Estimated by a model fitted to DFT

Compound  Space group  System  Functional  Rate-limiting migration barrier [eV]
Y2O3  Ia-3  B_i in charge state -1, bixbyite  ML-r2SCAN  1.54